Machine-learning estimates for known or invented materials (not first-principles results)

With ML-DFT (r2SCAN), we obtain for La6Pt3Zn (P21/m, #11) a bandgap calculated with spin–orbit coupling (SOC) of 0.00 eV.

With ML-r²SCAN+rVV10 shifted to the HSE06 gap, we obtain for MoOBr4 (I4, #79) an optical anisotropy Δn in the long-wavelength limit of 0.33.